Estimated by a model fitted to DFT

P-31c Ti3O(10-10) on P-6m2 ZrTe(10-11)
functional: surrogate r²SCAN+rVV10
work of separation W_sep: 2.69 J/m^2

tetragonal YSi₂ (001) deposited on YCrO₃ (001)
functional: surrogate r²SCAN+rVV10
remark: this method failed a lab check: work of separation
work of separation W_sep: 1.37 J/m^2